Calculated results with some random noise added

Crystal  System  Functional  Remark  Result
wurtzite GaN  Ca_Ga-Zn_Ga pair  approximate HSE06  -  charge-neutral pair binding energy 0.19 eV
polar orthorhombic HfO2  first-neighbour pair formed by substitutional Mg on the Hf site and Ti on the Hf sublattice  approximate HSE06  the host may rearrange around Mg_Hf–Ti_Hf(0); the host may rearrange around Mg_Hf(0)  charge-conserving binding energy for Mg_Hf(0) + Ti_Hf(0) → Mg_Hf–Ti_Hf(0) 0.51 eV